A (110) slab of cubic Ni<sub>4</sub>B<sub>6</sub>O<sub>12</sub>Te [I-43m] (from the bulk band edges) was studied in ML-DFT-r2SCAN, where its ionization potential equals 6.85 eV. Within ML-DFT-r2SCAN, trigonal FeCoNb<sub>3</sub> [P3m1] is found to have an estimated band gap of 0.00 eV.